ML estimates for materials that may not exist (not first-principles results):

When the YAlO3/PbSnO3 heterojunction (substrate: LaGa0.5Sc0.5O3(001)) is calculated with an ML model of a dielectric-dependent hybrid + spin-orbit coupling (remark: this method failed a lab check), the CBO (second layer relative to the first layer) is -2.89 eV.